# Machine-learning estimates for materials that may not exist (not simulated directly)

| Formula | Space group | Method | ε2 at 1 eV excluding the intraband (Drude) term |
|---|---|---|---|
| PdIr3La8Te4 | R-3m, no. 166 | ML-r2SCAN+rVV10 | 7.9 |
| Y2Ni2Cd | P4/mbm | ML-r²SCAN | 38.8 |
| Ni9Ti4Y2As6 | Immm, no. 71 | ML-r²SCAN | 27.4 |
| Sr7Zn4Cu18Si2Au2 | Immm, no. 71 | ML-r²SCAN | 37.7 |
| Co5Sc2B4 | Fmmm, no. 69 | ML-r²SCAN | 34.3 |
| GeIn2 | C2/m | ML-r²SCAN | 50.5 |
| Ga7Nb2La3 | R-3m, no. 166 | ML-r²SCAN | 37.7 |
| Au2Ag3Mg2 | P-31m, no. 162 | ML-r²SCAN | 31.3 |
| PdMgTe6 | Fmmm, no. 69 | ML-r²SCAN | 46.9 |
| Pd2Ag10Sr | Fmmm, no. 69 | ML-r²SCAN | 29.3 |
| Zn3Rh2Sc3 | P-62m, no. 189 | ML-r²SCAN | 43.7 |
| Y2GeTe | R-3m | ML-r²SCAN | 11.5 |
| W2Sb3 | C2/m | ML-r²SCAN | 19.7 |
| TlAu2Ba8N | Cmmm, no. 65 | ML-r²SCAN | 21.3 |
| CaBSn4 | P-6, no. 174 | ML-r²SCAN | 51.7 |
| Pd3IrV6Ta2Sr4 | P-4m2, no. 115 | ML-r2SCAN+rVV10 | 32.6 |
| AlW3Pd2 | C2/m, no. 12 | ML-r²SCAN | 42.1 |
| AlZn5Pd4 | C2/m, no. 12 | ML-r²SCAN | 26.3 |
| InZn8 | I4/mmm, no. 139 | ML-r²SCAN | 17.2 |
| Rh5MgY2B2 | P4/mbm, no. 127 | ML-r²SCAN | 26.9 |
| Au4PdFe3V2Mn6 | P4/mmm, no. 123 | ML-r²SCAN | 33.7 |
| Ga3PtNi3Si2 | P-62m, no. 189 | ML-r²SCAN | 26.2 |
| NbSmGe | P4/nmm, no. 129 | ML-r²SCAN | 16.9 |
| Ca2Pd4AsGa3 | P-4m2, no. 115 | ML-r²SCAN | 45.8 |
| InSc2 | P4/mbm, no. 127 | ML-r²SCAN | 34.7 |
| Au2RuGa | F-43m | ML-r²SCAN | 28.5 |
| Cu21Zr2C6 | Fm-3m, no. 225 | ML-r²SCAN | 36.5 |
| Ag6ZnSr2 | P-3m1, no. 164 | ML-r²SCAN | 39.3 |
| La8GaSiIr2 | P-3m1, no. 164 | ML-r²SCAN | 35.8 |
| Hf2SeGe2 | C2/m | ML-r²SCAN | 24.7 |
| Nb4Ni3Sn | R-3m, no. 166 | ML-r²SCAN | 46.0 |
| InCrPt2 | I4/mmm, no. 139 | ML-r²SCAN | 38.5 |